- amorphous Fe67Ga33 oxide: ML-DFT (r2SCAN) (remark: a learned potential made the glass) static dielectric constant 13.6
- a-Al₂O₃–SiO₂–TiO₂–B₂O₃ (51.6 mol% Al₂O₃, 19.4 mol% SiO₂, 19.4 mol% TiO₂, 9.7 mol% B₂O₃): ML-DFT (r2SCAN) (remark: a learned potential made the glass) static dielectric constant 8.4
- a-TiO₂–HfO₂–La₂O₃–Nb₂O₅ (59.4 mol% TiO₂, 26.3 mol% HfO₂, 11.4 mol% La₂O₃, 2.9 mol% Nb₂O₅): ML-DFT (r2SCAN) (remark: a learned potential made the glass) static dielectric constant 25.3
- a-ZrO₂–TiO₂–Ta₂O₅ (52.6 mol% ZrO₂, 33.1 mol% TiO₂, 14.3 mol% Ta₂O₅): ML-DFT (r2SCAN) (remark: a learned potential made the glass) static dielectric constant 23.6
- a-La₀.₅₃Hf₀.₂₅Al₀.₁₂Si₀.₁O₀.₈N₀.₅₈: ML-DFT (r2SCAN) (remark: a learned potential made the glass) static dielectric constant 22.7
- a-Nb₁₄Ta₁₃Te₇₃ (at.%): ML-DFT (r2SCAN) (remark: a learned potential made the glass) static dielectric constant 23.5
- amorphous Si35Ge34K31 oxide: ML-DFT (r2SCAN) (remark: a learned potential made the glass) static dielectric constant 6.20
- a-Al₀.₇₄Hf₀.₂₆O₀.₇₅N₀.₅₉: ML-DFT (r2SCAN) (remark: a learned potential made the glass) static dielectric constant 13.0
- a-As₃₄Sb₅S₆₁ (at.%): ML-DFT (r2SCAN) (remark: a learned potential made the glass) static dielectric constant 9.9
- a-Al₂O₃–HfO₂–TiO₂ (31.6 mol% Al₂O₃, 35.5 mol% HfO₂, 32.9 mol% TiO₂): ML-DFT (r2SCAN) (remark: a learned potential made the glass) static dielectric constant 15.6
- a-Ti₂₅Sn₂₂Ge₁₄Se₃₉ (at.%): ML-DFT (r2SCAN) (remark: a learned potential made the glass) static dielectric constant 27.0
- a-Al₀.₆₆B₀.₃₄O₀.₉₆N₀.₃₆: ML-DFT (r2SCAN) (remark: a learned potential made the glass) static dielectric constant 7.6
- a-Sb₅₀Te₁₆S₃₄ (at.%): ML-DFT (r2SCAN) (remark: a learned potential made the glass) static dielectric constant 33.0
- a-Al₀.₅₅Ca₀.₄₅O₁.₀₉N₀.₁₂: ML-DFT (r2SCAN) (remark: a learned potential made the glass) static dielectric constant 10.9
- a-Ta₂O₅–Lu₂O₃ (65 mol% Ta₂O₅, 35 mol% Lu₂O₃): ML-DFT (r2SCAN) (remark: a learned potential made the glass) static dielectric constant 16.8
- a-SnO₂–In₂O₃–ZrO₂–BaO (62.3 mol% SnO₂, 9.3 mol% In₂O₃, 16.4 mol% ZrO₂, 12 mol% BaO): ML-DFT (r2SCAN) (remark: a learned potential made the glass) static dielectric constant 15.4